{"formula": "Y5Ge4", "sg": "Pnma", "case": "(100) surface", "xc": "ML-r2SCAN", "work function [eV]": 3.20}
{"formula": "Ta2Nb5Ru", "sg": "Pbam", "case": "(100) surface", "xc": "ML-r2SCAN", "work function [eV]": 4.46}